Wherever a method is named below, the value is a machine-learned estimate of what it would give, not a calculation or measurement. Some random noise has been added.

Note on interstitial molybdenum at the Si(001) face beneath a layer of amorphous Hf$_{0.5}$Zr$_{0.5}$O$_{1.45}$N$_{0.36}$ (remark: an idealized interface; a learned potential made the glass): segregation energy per dopant atom with ML-DFT-r2SCAN is -0.1 eV.
In ML-DFT-r2SCAN, the solute segregation energy (energy with the dopant at its preferred interface site less that with it in the semiconductor) associated with Au on Si(110) with a single vanadium interstitial at the interface (remark: an idealized interface) is -1.8 eV.
The table lists the ML-DFT-r2SCAN interface segregation energy for Pt$_2$Ge on Si(001) with a single titanium interstitial at the interface (remark: an idealized interface) as -2.6 eV.
Here the dopant segregation energy for an interface between SrSi (relaxed from COD 1538529) and Si(110) containing an extra hydrogen atom between lattice sites (remark: an idealized interface) is given by ML-DFT-r2SCAN as -1.5 eV.
With ML-DFT-r2SCAN, the interface segregation energy (lowest-energy interface site minus semiconductor bulk site) for a substitutional indium atom at the interface that Si(111) forms with V$_3$Sn (relaxed from COD 1540204) (remark: an idealized interface) is -1.43 eV.
Evaluating the dopant segregation energy (positive if the dopant prefers the semiconductor interior to every interface site) for the cobalt interstitial placed at the amorphous La$_2$O$_3$-on-Si(001) interface (remark: an idealized interface; a learned potential made the glass) with ML-DFT-r2SCAN gives about 0.0 eV.
When arsenic substituting for Ge placed at the amorphous SiO$_2$-on-Ge(001) interface (remark: an idealized interface; a learned potential made the glass) is treated with ML-DFT-r2SCAN, the solute segregation energy (energy with the dopant at its preferred interface site less that with it in the semiconductor) is -0.8 eV.
Entry for gallium at a site normally held by Si at the plane of contact between RhO$_2$ (relaxed from COD 1538934) and Si(110) (remark: an idealized interface): ML-DFT-r2SCAN solute segregation energy (energy with the dopant at its preferred interface site less that with it in the semiconductor) = -0.7 eV.
For reference, the ML-DFT-r2SCAN interface segregation energy (lowest-energy interface site minus semiconductor bulk site) for SrSi on Ge(001) with the Nb_i defect at the interface (remark: an idealized interface) is -2.2 eV.
In this work, the interfacial dopant segregation energy for the Rh (fcc)/Si(111) heterointerface hosting zinc substituting for Si (remark: an idealized interface) at the ML-DFT-r2SCAN level is -1.7 eV.
The ML-DFT-r2SCAN number for the dopant segregation energy of phosphorus at a site normally held by Si at the interface that Si(111) forms with YGe (CrB type) (remark: an idealized interface) is -1.4 eV.
Within the ML-DFT-r2SCAN approximation, the interfacial segregation energy (energy at the preferred interface site, taking the semiconductor interior as zero) for interstitial cobalt at the interface of Si(110) with an overlayer of BaGe$_6$ (remark: an idealized interface) takes the value about -0.8 eV.
Result for boron occupying one Si site placed at the amorphous Sc$_{0.9}$Al$_{0.1}$O$_{1.5}$-on-Si(001) interface (remark: an idealized interface; a learned potential made the glass), ML-DFT-r2SCAN level, segregation energy (minimum dopant energy over interface sites minus its energy within the semiconductor): -0.4 eV.
The ML-DFT-r2SCAN functional places the interface segregation energy (lowest-energy interface site minus semiconductor bulk site) for the Zn_i defect at an interface site in the Ta$_2$AlC (MAX phase)/Si(111) stack (remark: an idealized interface) at -1.36 eV.
For the Ru_i defect at the interface that Ge(111) forms with TiSi (FeB type) (remark: an idealized interface), the ML-DFT-r2SCAN segregation energy (minimum dopant energy over interface sites minus its energy within the semiconductor) is -2.15 eV.
